Rough figures, taken from calculations and perturbed at random

crystal, symmetry, case, method, migration barrier for 3D diffusion [eV]
CaF2, Fm-3m, "N migration by the interstitial mechanism, fluorite-type, charge -1, unpaired electrons: 2", approximate DFT (r2SCAN), 0.17